{"formula": "sodium bismuth sulfide", "sg": "Fd-3m", "xc": "ML-r2SCAN+rVV10", "hole mass [m_e]": 1.37}
{"formula": "MAX-phase V2GeC (21-30) surface", "xc": "ML-r2SCAN+rVV10", "work function [eV]": 3.91}
{"formula": "samarium mercury fluoride SmHg2F7", "sg": "P41212", "case": "evaluated at temperature T = 300 K", "xc": "ML-DFT-r2SCAN", "isotopically pure lattice thermal conductivity [W/(m K)]": 1.26}
{"formula": "Ba6HfNb6Se2O29", "sg": "P-3m1", "xc": "ML-DFT-HSE06", "estimated band gap [eV]": 3.68}